Machine-learning estimates, not calculations

We ran ML-r2SCAN+rVV10 on the Rh(110)/hexagonal La(0001) interface and found that its work of separation is 4.6 J/m².

When the V8N(100)/PbClF(001) interface is calculated with ML-r2SCAN+rVV10 (remark: this method failed a lab check: work of separation), the work of separation is 1.6 J/m².